Surrogate-model predictions

Task: estimate the ML-HSE result for C on Si's site next to Ti on C's site in 3C-SiC (F-43m).
Answer: E_bind (positive = bound) for Fermi energy at mid-gap 1.79 eV

Q: What does ML-predicted HSE give for a nearest-neighbor Ge_In–Ge_In pair in c-In2O3?
A: The E_bind (positive = bound) for Fermi energy at the conduction band edge is -0.3 eV.